Estimates for ideal, clean interfaces

- magnesium diboride (10-11)/magnesium phosphide (110) stack: ML-r2SCAN+rVV10 (remark: this method failed a lab check: work of separation) ideal work of separation (W_sep) 1.63 J/m2
- tungsten ditelluride (001)/strontium tungstate (101) stack: ML-r2SCAN+rVV10 (remark: this method failed a lab check: work of separation) ideal work of separation (W_sep) 0.3 J/m2
- NdCd(100)/InGaSb2(100) [zincblende (110)] stack: ML-r2SCAN+rVV10 (remark: this method failed a lab check: work of separation) ideal work of separation (W_sep) 2.05 J/m2
- Nb3Au(100)/nickel monosilicide (001) stack: ML-r2SCAN+rVV10 ideal work of separation (W_sep) 4.5 J/m2
- YCo5(0001)/Zr5Al3C(0001) stack: ML-r2SCAN+rVV10 ideal work of separation (W_sep) 4.35 J/m2
- YGe3(001)/barium trisulfide (100) stack: ML-r2SCAN+rVV10 (remark: this method failed a lab check: work of separation) ideal work of separation (W_sep) 1.25 J/m2
- platinum ditelluride (0001)/MnPd(101) stack: ML-r2SCAN+rVV10 ideal work of separation (W_sep) 1.55 J/m2
- C2/m NbAs2(20-1) on P4/mmm K2PdCl4(001): ML-r2SCAN+rVV10 (remark: this method failed a lab check: work of separation) ideal work of separation (W_sep) 0.24 J/m2
- tantalum arsenide (101)/LiC(101) stack: ML-r2SCAN+rVV10 (remark: this method failed a lab check: work of separation) ideal work of separation (W_sep) 0.97 J/m2
- ThRh3(111)/LuIr2(111) stack: ML-r2SCAN+rVV10 ideal work of separation (W_sep) 3.9 J/m2
- rhodium(110)/trigonal silica(10-10) stack: ML-r2SCAN+rVV10 (remark: this method failed a lab check: work of separation) ideal work of separation (W_sep) 2.5 J/m2
- iridium(111) coating on fluorite-type cadmium fluoride (111): ML-r2SCAN+rVV10 (remark: this method failed a lab check: a work of adhesion's change between two substrates) separation work 0.8 J/m2